Surrogate-model predictions for possibly hypothetical materials.

Compound  Functional  Remark  ΔE_form [eV atom⁻¹]
amorphous YAlGeOx (Y:Al:Ge = 86:7:7)  ML-r²SCAN+rVV10  a learned potential made the glass  -3.6
amorphous Ga–Ge–S (12 at.% Ga, 28 at.% Ge and 60 at.% S)  ML-r²SCAN+rVV10  a learned potential made the glass  -0.4
amorphous Hf72Al15Y13 oxynitride with 5% N  ML-r²SCAN+rVV10  a learned potential made the glass  -3.6
amorphous BC (atomic ratio B:C = 70:30, density 1.830 g/cm³)  ML-r²SCAN+rVV10  a learned potential made the glass  0.4
amorphous GaMgLaOx (Ga:Mg:La = 56:33:11)  ML-r²SCAN+rVV10  a learned potential made the glass  -2.5
amorphous As38Sb18Mg44  ML-r²SCAN+rVV10  a learned potential made the glass  -0.4
amorphous Fe–Y–B (62 at.% Fe, 15 at.% Y and 23 at.% B)  ML-r2SCAN meta-GGA  a learned potential made the glass  0.0
amorphous Zr90Ca10 oxynitride with 32% N  ML-r²SCAN+rVV10  a learned potential made the glass  -3.0
amorphous C57Ti43 at 2.572 g/cm³  ML-r²SCAN+rVV10  a learned potential made the glass  -0.3
amorphous Si72Al20B8 oxide  ML-r²SCAN+rVV10  a learned potential made the glass  -3.0
amorphous P46Al21Si19Sr14 oxide  ML-r²SCAN+rVV10  a learned potential made the glass  -2.8
amorphous Si–As–Sb–Te (20 at.% Si, 25 at.% As, 25 at.% Sb and 30 at.% Te)  ML-r²SCAN+rVV10  a learned potential made the glass  0.1
amorphous Sb33S52Ga15  ML-r²SCAN+rVV10  a learned potential made the glass  -0.3
amorphous Al72Si28 oxide  ML-r²SCAN+rVV10  a learned potential made the glass  -3.1
amorphous Ni–Si–P (63 at.% Ni, 15 at.% Si and 22 at.% P)  ML-r2SCAN meta-GGA  a learned potential made the glass  -0.4
amorphous Zn48Sn32In20 oxide  ML-r²SCAN+rVV10  a learned potential made the glass  -1.7
amorphous Ge–Si–Te–S (12 at.% Ge, 20 at.% Si, 5 at.% Te and 63 at.% S)  ML-r²SCAN+rVV10  a learned potential made the glass  -0.5
amorphous SnInGeAlOx (Sn:In:Ge:Al = 38:29:25:8)  ML-r²SCAN+rVV10  a learned potential made the glass  -1.9
amorphous Ge–Sb–Se–S (33 at.% Ge, 32 at.% Sb, 28 at.% Se and 7 at.% S)  ML-r²SCAN+rVV10  a learned potential made the glass  0.0
amorphous Ta51Bi28La11Ti10 oxide  ML-r²SCAN+rVV10  a learned potential made the glass  -2.8
amorphous Co–Ca–B (68 at.% Co, 13 at.% Ca and 19 at.% B)  ML-r2SCAN meta-GGA  a learned potential made the glass  0.0
amorphous Ge–P–Te (38 at.% Ge, 6 at.% P and 56 at.% Te)  ML-r²SCAN+rVV10  a learned potential made the glass  0.1
amorphous Si-Zr-Hf-O-N (cation ratio Si:Zr:Hf = 40:35:25, N/(N+O) = 0.5)  ML-r²SCAN+rVV10  a learned potential made the glass  -2.4
amorphous Ge–Te–Se (4 at.% Ge, 58 at.% Te and 38 at.% Se)  ML-r²SCAN+rVV10  a learned potential made the glass  0.1
amorphous Zn39In33Sn28 oxide  ML-r²SCAN+rVV10  a learned potential made the glass  -1.7
amorphous Fe–Co–B (46 at.% Fe, 12 at.% Co and 42 at.% B)  ML-r2SCAN meta-GGA  a learned potential made the glass  0.0
amorphous Sb54Lu46 oxide  ML-r²SCAN+rVV10  a learned potential made the glass  -2.5
amorphous HfLaSiOx (Hf:La:Si = 52:30:18)  ML-r²SCAN+rVV10  a learned potential made the glass  -3.6
amorphous Si–Te–Se (9 at.% Si, 78 at.% Te and 13 at.% Se)  ML-r²SCAN+rVV10  a learned potential made the glass  0.1
amorphous Ag16Ga17S67  ML-r²SCAN+rVV10  a learned potential made the glass  -0.2
amorphous Co56Fe25Zr9Ta10  ML-r2SCAN meta-GGA  a learned potential made the glass  0.0
amorphous Si65K20Ge15 oxide  ML-r²SCAN+rVV10  a learned potential made the glass  -2.7